ML-r2SCAN+rVV10 with HSE06 band edges predicts that orthorhombic PbZrO$_{3}$(100) covered by cubic Sc$_{3}$InN(110) (remark: this method failed a lab check) has a Schottky barrier to the conduction band of 1.08 eV.
ML-r2SCAN+rVV10 with HSE06 band edges gives trigonal Si$_{3}$N$_{4}$(10-10) covered by CsCl-type TmTl(111) (remark: this method failed a lab check; 4f levels left out) a Schottky barrier to the conduction band of 3.45 eV.
ML-r2SCAN+rVV10 with HSE06 band edges gives chalcopyrite MgGeP$_{2}$(110) covered by orthorhombic V$_{2}$B$_{3}$(010) (remark: this method failed a lab check) a Schottky barrier to the conduction band of 1.01 eV.
ML-r2SCAN+rVV10 with HSE06 band edges predicts that tetragonal ScVO$_{4}$(101) covered by hexagonal MoN(10-10) (remark: this method failed a lab check) has a Schottky barrier to the conduction band of 0.33 eV.
ML-r2SCAN+rVV10 with HSE06 band edges gives I4/mmm MoSi2(001) on I-42d SiO2(101) (remark: this method failed a lab check) a Schottky barrier to the conduction band of 3.17 eV.
ML-r2SCAN+rVV10 with HSE06 band edges gives rhombohedral NaNO$_{3}$(10-14) covered by monoclinic NbSb$_{2}$(001) (remark: this method failed a lab check) a Schottky barrier to the conduction band of 0.92 eV.
ML-r2SCAN+rVV10 with HSE06 band edges gives orthorhombic InS(100) covered by rhombohedral LiPb(01-12) (remark: this method failed a lab check) a Schottky barrier to the conduction band of -0.07 eV.
ML-r2SCAN+rVV10 with HSE06 band edges predicts that Cmcm CaAg(111) on R-3m MgCN2(01-12) (remark: this method failed a lab check) has a Schottky barrier to the conduction band of 1.44 eV.